Rough figures, taken from calculations and perturbed at random

Q: What does approximate HSE give for O on N's site next to a vacancy of Si in beta-Si3N4 (P63/m) (remark: O_N–v_Si can rearrange into a lower defect; v_Si(-4) may not be converged; v_Si can rearrange into a lower defect)?
A: The binding energy of the complex (positive = bound) for (O$_\text{N}$–Va$_\text{Si}$)$^{-3}$ formed from O$_\text{N}^{+1}$ + Va$_\text{Si}^{-4}$ is 4.78 eV.

Q: What does approximate HSE give for the (Sc$_\text{Hf}$ + Y$_\text{Zr}$) complex in ordered Hf$_{0.5}$Zr$_{0.5}$O$_{2}$ (Pc, no. 7) (an ordered alloy) (remark: the host may rearrange around Sc_Hf–Y_Zr(+2); the host may rearrange around Sc_Hf(+1); the host may rearrange around Y_Zr(+1))?
A: The binding energy of the complex (positive = bound) for Fermi level at the host's own trapped hole's level is 1.07 eV.

Q: What does approximate HSE give for the (N$_\text{O}$ + Si$_\text{Ge}$) complex in quartz-type GeO$_{2}$?
A: The binding energy of the complex (positive = bound) for (N$_\text{O}$–Si$_\text{Ge}$)$^{0}$ formed from N$_\text{O}^{0}$ + Si$_\text{Ge}^{0}$ is -0.16 eV.

Task: estimate the approximate HSE result for the (Va$_\text{N}$ + H$_\text{i}$) complex in h-BN (P6$_{3}$/mmc, no. 194).
Answer: binding energy of the complex (positive = bound) for neutral defects 4.4 eV

Task: estimate the approximate HSE result for the (N$_\text{O}$ + Ti$_\text{Hf}$) complex in zircon-type HfSiO$_{4}$.
Answer: binding energy of the complex (positive = bound) for neutral defects 0.32 eV

Task: estimate the approximate HSE result for the (Ca$_\text{Al}$ + H$_\text{i}$) complex in AlN.
Answer: binding energy of the complex (positive = bound) for neutral defects 4.95 eV

Task: estimate the approximate HSE result for N on P's site next to a vacancy of P in zinc-blende InP (F-43m).
Answer: binding energy of the complex (positive = bound) for (N$_\text{P}$–Va$_\text{P}$)$^{-1}$ formed from N$_\text{P}^{0}$ + Va$_\text{P}^{-1}$ 0.03 eV

Task: estimate the approximate HSE result for the (Be$_\text{Ga}$ + N$_\text{O}$) complex in monoclinic Ga$_{2}$O$_{3}$ (remark: Be_Ga–N_O(+2) has rearranged away from the named sites; the host may rearrange around Be_Ga–N_O(+2)).
Answer: binding energy of the complex (positive = bound) for (Be$_\text{Ga}$–N$_\text{O}$)$^{+2}$ formed from Be$_\text{Ga}^{0}$ + N$_\text{O}^{+2}$ 1.37 eV